Surrogate-model predictions

1. wurtzite GaN, I(i) with charge -1: ML-predicted HSE06 migration barrier 1.33 eV
2. α-Al2O3, single Cu interstitial immediately neighbouring Ge on the Al sublattice: ML-estimated HSE06 (remark: shallow levels aren't counted) location of ε(+3/+2) above the valence band edge 2.16 eV
3. zinc-blende GaP, S on P's site next to interstitial Cr: ML-predicted HSE06 (remark: shallow levels aren't counted) transition level below conduction band (+1/0) 0.41 eV
4. C (Fd-3m), nearest-neighbor pair of a C_i interstitial and Si on the C site: ML-predicted HSE06 charge-neutral pair binding energy 1.21 eV
5. Al, Cd_Al bound to a nearest-neighbour Al vacancy, fcc: estimated r2SCAN diffusion barrier 0.76 eV
6. ZrSiO4 (I41/amd), Ge migration by the interstitial mechanism, zircon-type, charge +4: ML-r2SCAN migration energy 0.99 eV
7. β-Si3N4, complex of a C atom occupying a Si site and a C atom occupying a Si site: estimated HSE06 charge-conserving binding energy for C_Si(+1) + C_Si(+1) → C_Si–C_Si(+2) 0.97 eV
8. α-quartz SiO2, nearest-neighbor pair of interstitial F and Te substituting for O: ML-predicted HSE06 binding energy (positive if they attract) (Te_O(0) + F_i(0) → Te_O–F_i(0)) 2.44 eV
9. crystalline InGaZnO4, with Ga and Zn ordered in rows, Al_In substitution next to substitutional N on the O sublattice: ML-estimated HSE06 (remark: shallow levels aren't counted) ε(0/-1) above the valence band maximum 2.19 eV
10. wurtzite ZnO, 1NN complex of the Te_O substitutional defect with a single O vacancy: ML-estimated HSE06 binding energy of the pair in charge state 0 0.57 eV
11. HfZrO4 (Pc), La substituting for Hf and a single Sc atom replacing Hf on neighbouring sites, an ordered alloy: ML-estimated HSE06 binding energy of the pair in charge state +1 1.07 eV
12. HfO2 (Pca21), Y on Hf's site next to interstitial Hf: ML-predicted HSE06 (remark: shallow levels aren't counted) position of the 0/-1 level above the VBM 4.85 eV